Estimates from a network trained on simulations

| compound | space group | case | theory | heat capacity weighted anharmonic linewidth percent of frequency |
|---|---|---|---|---|
| Pt₂In₂S₇ | Fd3̄m, #227 | at 300 kelvin | ML-r2SCAN | 1.26 |